Estimates from a network trained on simulations for possibly hypothetical materials (not simulated directly):

With ML-r2SCAN+rVV10 with HSE06 band edges, we obtain for hexagonal SrPd5(10-10) on top of hexagonal CdBr2(0001) [4H polytype] (remark: this method failed a lab check) an electron barrier of 0.3 eV.